amorphous Hf69W31 oxide by ML-r2SCAN with HSE06's shift (remark: a learned potential made the glass; this method failed a lab check) -> estimated Tauc gap 4.15 eV